Machine-learning estimates, not calculations

1. wurtzite GaN, (Y(Ga) + Li(Ga)) complex: estimated DFT-HSE06 association energy (neutral pair from neutral constituents, positive = bound) 0.35 eV